Surrogate-model predictions

1. Hf0.5Zr0.5O2 in hafnia's polar orthorhombic form, with Hf and Zr in alternate (001) planes, Y occupying one Zr site as a nearest neighbour of substitutional As on the Zr site: ML-estimated HSE06 (remark: shallow levels aren't counted) 0/-2 level relative to the VBM 3.61 eV
2. GaSb-I, single Na interstitial with Li on the Ga sublattice as its nearest neighbour: estimated HSE06 energy gain upon Li_Ga(-2) + Na_i(+1) → Li_Ga–Na_i(-1) 0.63 eV
3. wurtzite GaN, defect pair of a Ga vacancy and the vanadium interstitial: estimated hybrid DFT (HSE06) complex binding energy (> 0 is attractive) for (V_Ga–vanadium_i) (q = -2) from V_Ga (q = -3) + vanadium_i (q = +1) 4.18 eV
4. alpha-Al2O3 (R-3c), B_Al-K_Al pair: surrogate HSE06 (remark: shallow levels aren't counted) (+3/+2) level measured from the valence band maximum 0 eV